compound	symmetry	theory	remark	result
Ca4Mg5In2P8	Fddd	ML-HSEsol	-	estimated energy band gap 1.85 eV
ZnSe/GaP heterostructure, (110) orientation, at the in-plane lattice constant of InP	-	ML-HSE06 with spin–orbit coupling	this method failed a lab check	hole barrier from ZnSe into GaP -0.64 eV